# Properties predicted by machine learning for possibly hypothetical materials

Calculations on the (10-10) surface of hexagonal bismuth orthoniobate in P6$_3$, hexagonal (from the bulk band edges) with ML-HSE06 yield an ionization potential of 7.39 eV.

With ML-r²SCAN+rVV10, we obtain for Ba3Ca9Sb8 in P213 a shear modulus of 22.6 GPa.

Calculations on C on As's site in BeGeAsP in Cc with an ML model of the study of a defect (r²SCAN, against HSE06's band edges) (remark: further charges may be stable) yield a defect's formation energy in mid-gap, under the growth that favours it of 1.92 eV.

Calculations on Mn and Bi on each other's sites in LaMnBi in P4/nmm (charge: 0) with ML-r²SCAN yield an energy to exchange two nearby atoms of 3.19 eV.